Calculated results with some random noise added

Task: estimate the approximate HSE06 result for the C_Si-Cl_C associate in 4H-CSi (remark: C_Si–Cl_C can rearrange into a lower defect).
Answer: pairing energy (energy released on pairing) for C_Si[0] + Cl_C[2+] ⇌ (C_Si–Cl_C)[2+] 2.41 eV

Task: estimate the approximate HSE06 result for the Sc_Al-N_i associate in wurtzite AlN in P63mc.
Answer: pairing energy (energy released on pairing) for Sc_Al[0] + N_i[-] ⇌ (Sc_Al–N_i)[-] 0.8 eV

Q: What does approximate HSE06 give for the Al_Hf-C_O associate in ordered Hf0.5Zr0.5O2 in Pc (an ordered alloy)?
A: The pairing energy (energy released on pairing) for Al_Hf[-] + C_O[2-] ⇌ (Al_Hf–C_O)[3-] is -0.39 eV.

Task: estimate the approximate HSE06 result for Al on Si's site next to O on N's site in Si2N2O in Cmc21.
Answer: pairing energy (energy released on pairing) for neutral pair from neutral constituents 5.47 eV

Task: estimate the approximate HSE06 result for N on O's site next to N on O's site in monoclinic ZrO2 in P21/c.
Answer: pairing energy (energy released on pairing) for N_O[+] + N_O[2+] ⇌ (N_O–N_O)[3+] 4.03 eV

Q: What does approximate HSE06 give for the C_O-Mg_Ga associate in β-Ga2O3 in C2/m (remark: C_O–Mg_Ga(+5) has rearranged away from the named sites; C_O–Mg_Ga(+5) may not be converged; the host may rearrange around C_O–Mg_Ga(+3); the host may rearrange around C_O–Mg_Ga(+5))?
A: The (3+/5+) defect level above the top of the valence band is 1.76 eV.

Task: estimate the approximate HSE06 result for the Sn_Ge-v_Si associate in zinc-blende Si0.5Ge0.5 in F-43m (an ordered alloy).
Answer: (0/+) defect level below the bottom of the conduction band 0.74 eV

Q: What does approximate HSE06 give for the Sc_Hf-Sr_Hf associate in polar orthorhombic HfO2 in Pca21?
A: The pairing energy (energy released on pairing) for neutral pair from neutral constituents is 0.24 eV.